{"formula": "orthorhombic silver orthothiophosphate", "sg": "Pmn2_1", "case": "vacancy-mediated Ag self-diffusion, ion charge: 1, path: the easiest", "xc": "ML-HSE06 on a learned potential's paths", "migration barrier E_m [eV]": 0.28}
{"formula": "orthorhombic C2MnY", "sg": "Pnma", "xc": "ML-r2SCAN", "bulk resistivity at room temperature [μΩ-cm]": 83}
{"formula": "orthorhombic ordered CaGa1.5Al0.5", "sg": "Fmmm", "xc": "ML-r2SCAN", "ħω_p [eV]": 4.07}
{"formula": "Na3RhF6", "sg": "C2/m", "xc": "ML-r2SCAN", "effective mass of a hole (m*_h) [mₑ]": 24.1}
{"formula": "LaPdMg", "sg": "P-3m1", "xc": "ML-r2SCAN", "remark": "without LO-TO splitting", "maximum zone-center phonon frequency (no LO-TO splitting) [1/cm]": 226}
{"formula": "monolayer MoSSe (S side down) on graphite", "xc": "ML-r2SCAN+rVV10", "unrelaxed separation energy per unit area [J/m2]": 0.33}
{"formula": "Na2Co(PO4)F", "sg": "P63/m", "xc": "ML-r2SCAN+U", "effective mass of a hole (m*_h) [mₑ]": 12.2}
{"formula": "orthorhombic B3CSc2", "sg": "Fmmm", "xc": "an ML model of the bands' velocities (r2SCAN, with PBEsol's spin-orbit correction)", "r2SCAN plasma frequency [eV]": 4.35}